These calculated values have been blurred a little, so none is exact

Task: estimate the approximate HSE06 result for the N_O-Y_Zr pair in monoclinic ZrO2 (remark: N_O–Y_Zr(+6) has rearranged away from the named sites; the host may rearrange around N_O–Y_Zr(+6); N_O–Y_Zr(+6) may not be converged).
Answer: +6/+4 level relative to the VBM 0.16 eV

Task: estimate the approximate HSE06 result for the F_O substitutional defect and substitutional F on the O site side by side in orthorhombic Si2N2O.
Answer: ε(+2/0) − E_V 3.12 eV

Q: What does approximate HSE06 give for an yttrium atom occupying a germanium site paired with an extra, interstitial hydrogen atom in quartz-type GeO2 (remark: the host may rearrange around Y_Ge–H_i(-2); at or just beyond a band edge in HSE06)?
A: The energy of the 0/-2 transition above the valence band top is 5.22 eV.

Task: estimate the approximate HSE06 result for In on Sn's site next to a vacancy of O in alpha-SnO [P4/nmm].
Answer: thermodynamic charge transition level (+1/-1) from the valence band 0.14 eV